PdGeO3 [Pnma], (100) surface, from the bulk band edges by ML-HSE06 => IP 6.9 eV